Estimates, from a fitted model

Columns: ML-estimated Debye temperature [K]; ML-estimated coefficient of linear thermal expansion [10⁻⁶/K]
Mg3Sb0.4975Bi1.4925Te0.008S0.002: 180, 21
CsGaSb2: 160, 22
Nb7Ru3B8: 630, 6.9
SrIn13: 140, 24
DyAsGeO: 270, 12
BaPt4In12: 210, 14
LiNi2Ge: 350, 17
O12Mg0.03Co0.97: 260, 29
Lu0.71Sc0.29FeSi: 360, 11
CoAg2H12S2O14: 300, 22
LaIr2P2: 300, 10
H9Pt3Br3Cl4O4: 170, 29
Sc0.67Nb0.33Fe2: 430, 12
CeAgNi4: 320, 12
Sn2Ta3: 250, 9
MgB2C2: 920, 7.2